Values estimated by a neural network for possibly hypothetical materials

ML-r2SCAN predicts that Ta3Hf2Si4 (C2/m) has a plasma frequency of 3.3 eV.